Machine-learning estimates, not calculations

Within ML-estimated r²SCAN+rVV10, tantalum diarsenide (10-1) deposited on nickel chloride (0001) (remark: this method failed a lab check: work of separation) is found to have an ideal work of separation of 0.24 J/m2.
Within ML-estimated r²SCAN+rVV10, Pnnm NiSb2(010) on Pnnm CuSe2(001) is found to have an ideal work of separation of 0.81 J/m2.
HoMg(100) deposited on cubic tantalum nitride (100) was studied in ML-estimated r²SCAN+rVV10, where its ideal work of separation equals 2.45 J/m2.
barium sulfide (100) deposited on Ca4Bi2O(001) was studied in ML-estimated r²SCAN+rVV10, where its ideal work of separation equals 1.02 J/m2.